Values estimated by a neural network for real and hypothetical materials:

Compound & Symmetry & Case & Theory & Migration barrier [eV] \\
\hline
cadmium telluride (CdTe) & F4̄3m & tellurium diffusing interstitially, path: the easiest & ML-r2SCAN+rVV10 on a learned potential's paths & 0.1 \\
Ca1 Mg3 Se4 & Fm3̄m & vacancy-mediated magnesium self-diffusion, ion charge: 2, path: the easiest & ML-HSE06 on a learned potential's paths & 0.9 \\
Ce1 Na1 O12 P4 & P2₁/c & vacancy-mediated sodium self-diffusion, ion charge: 2, path: the easiest & ML-HSE06 on a learned potential's paths & 1.4 \\
KLiCdS2 & P3m1 & S migration by the vacancy mechanism, charge: -2, path: the easiest & ML-r2SCAN on a learned potential's paths & 1.0 \\
Ag2 Ga6 In1 & P2/m & vacancy-mediated indium self-diffusion, path: the easiest & ML-r2SCAN on a learned potential's paths & 0.6 \\
In1 K1 P2 S7 & C2 & vacancy-mediated indium self-diffusion, ion charge: 2, path: the easiest & ML-r2SCAN on a learned potential's paths & 1.1 \\
PbSn3Te4 & Pm-3m & Sn migration by the vacancy mechanism, charge: 2, path: the easiest & ML-HSE06 on a learned potential's paths & 1.3 \\
Al2 Mn2 O7 & P3̄ & vacancy-mediated aluminum self-diffusion, ion charge: 3, path: the easiest & ML-HSE06 on a learned potential's paths & 2.1 \\